These calculated values have been blurred a little, so none is exact

We ran approximate r2SCAN meta-GGA on Br migration by the interstitial mechanism in GaP (F-43m) (zinc-blende, charge -1) (remark: The lowest form's or the saddle's largest moves, in the smaller cell and then in HSE06, add up to over 0.8 Å, so HSE06's value is less sure) and found that its migration barrier (in all three dimensions) is 0.95 eV.